Surrogate-model predictions

| crystal | case | theory | result |
|---|---|---|---|
| 3C-SiC | 1NN complex of the B_C substitutional defect with a single Sb atom replacing Si | estimated HSE06 | fixed-charge binding energy for B_C(0) + Sb_Si(+1) → B_C–Sb_Si(+1) 0.61 eV |
| monoclinic HfO2 | Ca on Hf's site next to Fe on Hf's site | surrogate HSE06 | complex binding energy, Ca_Hf(-2) + Fe_Hf(-1) → Ca_Hf–Fe_Hf(-3) -0.24 eV |
| diamond cubic Si | La_Si-N_i pair | surrogate HSE06 | equilibrium binding energy at the valence band's top 1.12 eV |